Mg₂MnIr₅B₂ in #127; ML-r2SCAN meta-GGA; elastic shear modulus 117 GPa
Sr₃Pt₂Ge₂ in #71; ML-r2SCAN meta-GGA; E_form -0.8 eV per atom